Surrogate-model predictions

We ran estimated r2SCAN+rVV10 on CrB (010) [Cmcm] on top of ZrGe (001) [Pnma] and found that its interfacial work of separation is 3.44 J m⁻².
When a Pt (111) coating on CrB-structured NbB (010) is calculated with estimated r2SCAN+rVV10 (remark: this method has passed no lab check, and failed one on pairs that react), the interfacial work of separation is 5.46 J m⁻².
When TiSi2 (010) [Cmcm] on top of BaMoO3 (100) [Pm-3m] is calculated with estimated r2SCAN+rVV10, the interfacial work of separation is 2.93 J m⁻².
We ran estimated r2SCAN+rVV10 on Ca (100) [Fm-3m] on top of V3Sn (100) [Pm-3n] and found that its interfacial work of separation is 1.97 J m⁻².
We ran estimated r2SCAN+rVV10 on YGe (010) [Cmcm] on top of PrH2 (110) [Fm-3m] and found that its interfacial work of separation is 1.49 J m⁻².
When Fm-3m HoS(100) on Pm-3m LaSn3(100) is calculated with estimated r2SCAN+rVV10, the interfacial work of separation is 1.18 J m⁻².
We ran estimated r2SCAN+rVV10 on PdAs2 (111) [Pa-3] on top of NiAl (111) [Pm-3m] and found that its interfacial work of separation is 3.25 J m⁻².
When Pm-3m LaPb3(111) on Pm-3n Nb3Ge(111) is calculated with estimated r2SCAN+rVV10, the interfacial work of separation is 2.34 J m⁻².
We ran estimated r2SCAN+rVV10 on Rh (111) [Fm-3m] on top of YP (100) [Fm-3m] and found that its interfacial work of separation is 2.94 J m⁻².
When a Cu3Au (111) coating on CuAl2-structured Ta2Si (101) is calculated with estimated r2SCAN+rVV10 (remark: this method has passed no lab check, and failed one on pairs that react), the interfacial work of separation is 3.54 J m⁻².
We ran estimated r2SCAN+rVV10 on SrP (10-10) [P-62m] on top of SrN6 (011) [Fddd] and found that its interfacial work of separation is 0.75 J m⁻².
When Ni3N (0001) [P6_322] on top of Ag (111) [Fm-3m] is calculated with estimated r2SCAN+rVV10, the interfacial work of separation is 3 J m⁻².
When an Au (001) coating on Zr-terminated orthorhombic perovskite-structured SrZrO3 (101) is calculated with estimated r2SCAN+rVV10 (remark: this method failed a lab check: a work of adhesion's change between two substrates), the interfacial work of separation is 1.12 J m⁻².
We ran estimated r2SCAN+rVV10 on HfH2 (101) [I4/mmm] on top of LuIr2 (100) [Fd-3m] and found that its interfacial work of separation is 2.99 J m⁻².
We ran estimated r2SCAN+rVV10 on Ta (110) [Im-3m] on top of Pd2Si (10-10) [P-62m] and found that its interfacial work of separation is 4.29 J m⁻².
We ran estimated r2SCAN+rVV10 on AgGaTe2 (110) [I-42d] on top of CdSe (110) [F-43m] and found that its interfacial work of separation is 0.85 J m⁻².
When RbCl (100) [Fm-3m] on top of BaSnF6 (10-10) [R-3] is calculated with estimated r2SCAN+rVV10, the interfacial work of separation is 0.26 J m⁻².
We ran estimated r2SCAN+rVV10 on NdSb (100) [Fm-3m] on top of Ti2C (100) [Fd-3m] and found that its interfacial work of separation is 1.82 J m⁻².
We ran estimated r2SCAN+rVV10 on ScPt (111) [Pm-3m] on top of KO (111) [Cmce] (remark: this method failed a lab check: work of separation) and found that its interfacial work of separation is 1.47 J m⁻².
When P63/mmc Ta4AlC3(0001) on Cmcm BaPd(010) is calculated with estimated r2SCAN+rVV10, the interfacial work of separation is 1.53 J m⁻².
We ran estimated r2SCAN+rVV10 on KH (100) [Fm-3m] on top of Sr2ZnN2 (001) [I4/mmm] and found that its interfacial work of separation is 0.8 J m⁻².
We ran estimated r2SCAN+rVV10 on LuS (100) [Fm-3m] on top of CoGa (110) [Pm-3m] and found that its interfacial work of separation is 2.14 J m⁻².
We ran estimated r2SCAN+rVV10 on TbMg (110) [Pm-3m] on top of Nb3Au (110) [Pm-3n] and found that its interfacial work of separation is 3.07 J m⁻².
We ran estimated r2SCAN+rVV10 on a CuZn (110) coating on CrB-structured YSi (010) (remark: this method has passed no lab check, and failed one on pairs that react) and found that its interfacial work of separation is 2.18 J m⁻².
When FeCo (110) [Pm-3m] on top of ZnCN2 (110) [I-42d] is calculated with estimated r2SCAN+rVV10 (remark: this method failed a lab check: work of separation), the interfacial work of separation is 1.21 J m⁻².
We ran estimated r2SCAN+rVV10 on Fddd Sc2Te3(001) on P4/nmm LaCuOS(102) and found that its interfacial work of separation is 0.9 J m⁻².
We ran estimated r2SCAN+rVV10 on Pm-3m BaMoO3(100) on P43212 Cu2S(101) (remark: this method failed a lab check: work of separation) and found that its interfacial work of separation is 1.21 J m⁻².
When Rh(111) on OsO2(110) (rutile structure) is calculated with estimated r2SCAN+rVV10 (remark: this method has passed no lab check, and failed one on pairs that react), the interfacial work of separation is 2.33 J m⁻².
When Mo (100) [Im-3m] on top of Nb2Se (001) [C2/m] is calculated with estimated r2SCAN+rVV10, the interfacial work of separation is 2.71 J m⁻².
We ran estimated r2SCAN+rVV10 on Ti3Al (10-10) [P6_3/mmc] on top of AgGaTe2 (110) [I-42d] (remark: this method failed a lab check: work of separation) and found that its interfacial work of separation is 2.21 J m⁻².
We ran estimated r2SCAN+rVV10 on Te2O5 (100) [P2_1] on top of RbHoS2 (11-20) [R-3m] and found that its interfacial work of separation is 1.16 J m⁻².
We ran estimated r2SCAN+rVV10 on Pt3Sn(111) on TiC(110) (rock salt structure) (remark: this method has passed no lab check, and failed one on pairs that react) and found that its interfacial work of separation is 3.82 J m⁻².